Machine-learning estimates, not calculations

We ran surrogate r²SCAN+rVV10 on the TiSi2 (001) (Cmcm)/β-CdUO4 (010) interface (remark: this method failed a lab check: work of separation) and found that its work of separation is 1.64 J/m².
We ran surrogate r²SCAN+rVV10 on the hexagonal Tc (0001)/tetragonal ZnCN2 (110) interface (remark: this method failed a lab check: work of separation) and found that its work of separation is 1.27 J/m².
We ran surrogate r²SCAN+rVV10 on the cubic V3Ge (111)/orthorhombic LaYO3 (110) interface (remark: this method failed a lab check: work of separation) and found that its work of separation is 2.07 J/m².
We ran surrogate r²SCAN+rVV10 on the hexagonal Zr (0001)/cubic Co2MnGa (110) interface and found that its work of separation is 4.26 J/m².